{"compound": "Y2CdN", "space_group": "P63/mmc", "system": "neutral Y vacancy, Y-rich", "method": "ML-r2SCAN", "energy of formation [eV]": 2.99}
{"compound": "TiIr₅Al₄", "space_group": "P4/mmm", "system": "V_{Ti}× defect, in the titanium-rich limit", "method": "ML-r2SCAN", "energy of formation [eV]": 2.09}
{"compound": "Sc₂SiS", "space_group": "R3̄m", "system": "V_{S}× defect, in the sulfur-rich limit", "method": "ML-r2SCAN", "energy of formation [eV]": 4.85}
{"compound": "TeMoO₆", "space_group": "Amm2", "system": "V_{O}× defect, in the oxygen-rich limit", "method": "ML-r2SCAN", "energy of formation [eV]": 1.36}
{"compound": "FeGa₂", "space_group": "Cmmm", "system": "V_{Ga}× defect, in the gallium-rich limit", "method": "ML-r2SCAN", "energy of formation [eV]": 1.15}
{"compound": "Ag₂GeMg₂O", "space_group": "Cmc2₁", "system": "V_{Ag}× defect, in the silver-rich limit", "method": "ML-r2SCAN+rVV10", "energy of formation [eV]": 0.40}
{"compound": "La₂Cu₃GaSn₄", "space_group": "P4̄m2", "system": "V_{La}× defect, in the lanthanum-rich limit", "method": "ML-r2SCAN", "energy of formation [eV]": 3.63}
{"compound": "CuPO4", "space_group": "P2/c", "system": "neutral O vacancy, O-rich", "method": "ML-r2SCAN", "energy of formation [eV]": 1.39}
{"compound": "NaCu₂TaTe₄", "space_group": "P4̄2m", "system": "V_{Te}× defect, in the tellurium-rich limit", "method": "ML-r2SCAN+rVV10", "energy of formation [eV]": 3.47}
{"compound": "CoAuSi₄", "space_group": "P4/mmm", "system": "V_{Co}× defect, in the cobalt-rich limit", "method": "ML-r2SCAN", "energy of formation [eV]": 2.56}
{"compound": "Ti15Mo5N19", "space_group": "P4/m", "system": "neutral N vacancy, N-rich", "method": "ML-r2SCAN", "energy of formation [eV]": 0.78}
{"compound": "BaHf₄Te₈", "space_group": "R3̄m", "system": "V_{Te}× defect, in the tellurium-rich limit", "method": "ML-r2SCAN+rVV10", "energy of formation [eV]": 3.38}
{"compound": "PdCrO₂ delafossite", "system": "V_{O}× defect, in the oxygen-rich limit", "method": "ML-r2SCAN", "energy of formation [eV]": 4.57}
{"compound": "FeCu₃", "space_group": "Pm3̄m", "system": "V_{Cu}× defect, in the copper-rich limit", "method": "ML-r2SCAN", "energy of formation [eV]": 1.24}
{"compound": "Pb₄MnTiO₈", "space_group": "Cmmm", "system": "V_{Pb}× defect, in the lead-rich limit", "method": "ML-r2SCAN+U", "energy of formation [eV]": 2.65}
{"compound": "Sc₄AgIn₃", "space_group": "P4/mmm", "system": "V_{Sc}× defect, in the scandium-rich limit", "method": "ML-r2SCAN", "energy of formation [eV]": 1.32}
{"compound": "ordered MgTe₀.₇₅Se₀.₂₅", "space_group": "P4̄m2", "system": "V_{Mg}× defect, in the magnesium-rich limit", "method": "ML-r2SCAN+rVV10", "energy of formation [eV]": 4.48}
{"compound": "ZnIn₄P₄S", "space_group": "R3m", "system": "V_{In}× defect, in the indium-rich limit", "method": "ML-r2SCAN", "energy of formation [eV]": 3.83}
{"compound": "Cd₃NiTe₄", "space_group": "P4̄3m", "system": "V_{Ni}× defect, in the nickel-rich limit", "method": "ML-r2SCAN+rVV10", "energy of formation [eV]": 0.78}
{"compound": "SrGa₂TiO₆", "space_group": "C2/c", "system": "V_{O}× defect, in the oxygen-rich limit", "method": "ML-r2SCAN", "energy of formation [eV]": 4.20}
{"compound": "ordered MgS₀.₂₅Se₀.₇₅", "space_group": "P4̄3m", "system": "V_{Se}× defect, in the selenium-rich limit", "method": "ML-r2SCAN+rVV10", "energy of formation [eV]": 4.73}
{"compound": "TlCuSn₂Se₄", "space_group": "I4̄", "system": "V_{Cu}× defect, in the copper-rich limit", "method": "ML-r2SCAN+rVV10", "energy of formation [eV]": 0.23}
{"compound": "La₁₂TaAl₂₂Ge", "space_group": "P1", "system": "V_{Al}× defect, in the aluminum-rich limit", "method": "ML-r2SCAN", "energy of formation [eV]": 1.01}
{"compound": "RbLi₆TaO₆", "space_group": "R3̄m", "system": "V_{O}× defect, in the oxygen-rich limit", "method": "ML-r2SCAN", "energy of formation [eV]": 6.99}
{"compound": "La₄As₂TeS", "space_group": "Imma", "system": "V_{As}× defect, in the arsenic-rich limit", "method": "ML-r2SCAN+rVV10", "energy of formation [eV]": 4.46}
{"compound": "KBaPtTaO₆", "space_group": "Pnnm", "system": "V_{O}× defect, in the oxygen-rich limit", "method": "ML-r2SCAN+rVV10", "energy of formation [eV]": 2.96}
{"compound": "SrPd₂Sn", "space_group": "P6₃/mmc", "system": "V_{Pd}× defect, in the palladium-rich limit", "method": "ML-r2SCAN", "energy of formation [eV]": 1.04}
{"compound": "KNbOBr₂Cl₂", "space_group": "C222₁", "system": "V_{K}× defect, in the potassium-rich limit", "method": "ML-r2SCAN", "energy of formation [eV]": 5.73}
{"compound": "Li₈Sr₃", "space_group": "R3̄m", "system": "V_{Sr}× defect, in the strontium-rich limit", "method": "ML-r2SCAN", "energy of formation [eV]": 1.15}
{"compound": "Mg₃NiO₄", "space_group": "Pm3̄m", "system": "V_{Ni}× defect, in the nickel-rich limit", "method": "ML-r2SCAN+U", "energy of formation [eV]": 4.11}
{"compound": "TiRhAs", "space_group": "P3̄", "system": "V_{Rh}× defect, in the rhodium-rich limit", "method": "ML-r2SCAN", "energy of formation [eV]": 1.56}
{"compound": "YAg₅Al₂", "space_group": "Immm", "system": "V_{Ag}× defect, in the silver-rich limit", "method": "ML-r2SCAN", "energy of formation [eV]": 0.78}